Estimated by a model fitted to DFT

Formula; Functional; Remark; Interface separation energy [J/m²]
MgTa₂O₆(100) covered by LaSe(100); ML-estimated r²SCAN+rVV10; this method failed a lab check: work of separation; 1.02
Cu₃TaSe₄(100) covered by BaSrTi₂O₆(110) [perovskite (100)]; ML-estimated r²SCAN+rVV10; -; 0.97
BaNb₄O₆(001) covered by NbP(001); ML-estimated r²SCAN+rVV10; -; 2.33
Cr₃Si(100) covered by Nb₄N₅(001); ML-estimated r²SCAN+rVV10; -; 3.26
CuInSe₂(110) covered by Zr₅Te₆(112̄0); ML-estimated r²SCAN+rVV10; this method failed a lab check: work of separation; 1.05
Cu₂CdSnS₄(001) covered by Pt₂Si₃(101̄0); ML-estimated r²SCAN+rVV10; this method failed a lab check: work of separation; 0.84
Fm-3m Au(100) on Pnma K2SO4(001); ML-estimated r²SCAN+rVV10; this method failed a lab check: work of separation; 0.33
Na₃PaF₈(110) covered by Bi₂Ir₂O₇(110); ML-estimated r²SCAN+rVV10; this method failed a lab check: work of separation; 0.64
Ba₃V₂O₈(0001) covered by BaF₂(111); ML-estimated r²SCAN+rVV10; -; 0.34
monoclinic Al₂O₃(100) covered by NiB(110); ML-estimated r²SCAN+rVV10; this method failed a lab check: work of separation; 0.88
TaTe₂(201̄) covered by Th(111); ML-estimated r²SCAN+rVV10; -; 1.97
HfS₃(001) covered by BaHI(001); ML-estimated r²SCAN+rVV10; -; 0.19